compound & space group & case & functional & remark & result \\
\hline
Sc5ZnGa3 & P63/mcm & - & ML-DFT-r2SCAN & - & incompressibility 81 GPa \\
vanadium chromium germanide (V2CrGe9) & P4/mmm & - & ML-DFT-r2SCAN & - & incompressibility 97 GPa \\
As7 Cu4 Sb1 Ti12 & P2/m & - & ML-DFT-r2SCAN & - & heat of formation -0.75 eV/atom \\
amorphous (Al2O3)0.367(HfO2)0.561(La2O3)0.072 & - & - & ML-DFT-r2SCAN & a learned potential made the glass & static dielectric constant 14.5 \\
ScNi2Zr & Fm-3m & - & ML-DFT-r2SCAN & without LO-TO splitting & ω_max(Γ) 224 cm^-1 \\
ZrZnAsIr4Pd4 & Pmm2 & - & ML-DFT-HSE06 & - & estimated energy gap 0.00 eV \\
lithium tungsten oxide (Li4WO5) & P-1 & F-on-O substitution (FO) & ML-r2SCAN with HSE06 band edges & further charges may be stable & donor level (+1/0) above E_v 3.98 eV \\
CoSi2(110) contact to 1L-GeS & - & - & ML-r2SCAN+rVV10 & - & work per unit area to rigidly separate the interface 1.81 J m⁻² \\
Y3Au2 on AlSb(001) & - & - & ML-r2SCAN with HSE06 band edges & this method failed a lab check & Schottky barrier Φ_n 0.61 eV \\
Cs6 Ga2 Sb7 Se8 Ti1 & Pm & - & ML-r2SCAN+rVV10 & - & estimated energy gap 0.75 eV \\
Se5 Te1 & C2 & Cl-on-Se substitution (ClSe) & ML-DFT-HSE06 & further charges may be stable & donor level (+1/0) above E_v 0.67 eV \\
Al2 B2 Rh5 Si1 & P4/mbm & - & ML-DFT-r2SCAN & - & incompressibility 243 GPa \\
Fe5O6 & C2/m & (10-1) surface, from the bulk band edges & ML-DFT-HSE06 & - & valence band maximum below the vacuum level 4.85 eV \\
YPdAg & Pnma & (102) surface & ML-DFT-r2SCAN & - & γ_surf 1.18 J m⁻² \\
4H-SiC/a-Si0.6Al0.4O0.72N0.72 interface & - & - & ML-r2SCAN with hybrid band edges & a learned potential made the glass; this method failed a lab check & conduction band offset (Si0.6Al0.4O0.72N0.72 relative to 4H-SiC) 1.55 eV \\
cobalt phosphide (CoP2) & P21/c & Se-on-P substitution (SeP) & ML-DD-RSH-CAM & further charges may be stable & donor level (+1/0) above E_v 0.61 eV \\
lutetium scandium sulfide (LuScS3) & Fddd & (100) face & ML-DFT-r2SCAN & - & valence band maximum below the vacuum level 5.82 eV \\
Ge2Sb2Te5(0001) (P-3m1) covered by Li2Te(111) (Fm-3m) & - & - & ML-r2SCAN+rVV10 & this method failed a lab check & work of separation W_sep 0.29 J m⁻² \\
CaSc2O4(001) (Pnma) on top of CaO(100) (Fm-3m) & - & - & ML-r2SCAN+rVV10 with HSE06 band edges & - & valence band discontinuity ΔE_v (positive if higher in CaSc2O4) -0.36 eV \\
lithium barium yttrium sulfide (LiBaYS3) & Cmcm & - & ML-DFT-HSE06 & - & high-frequency dielectric constant 4.82 \\
strontium nickel manganese oxide (SrNi30MnO32) & P4/mmm & - & ML-DFT-HSE06 & - & estimated energy gap 3.39 eV \\
vanadium molybdenum antimonide (V24Mo7Sb) & Fm-3m & (211) face & ML-DFT-r2SCAN & - & γ_surf 2.82 J m⁻² \\
Bi4 Ga3 Mn8 O24 Tl1 & I4/mmm & - & ML-DFT-HSE06 & - & estimated energy gap 1.73 eV \\
ReO3/6H-SiC(000-1) Schottky junction & - & - & ML-DFT-r2SCAN & - & specific interface energy γ_i -3.14 J m⁻² \\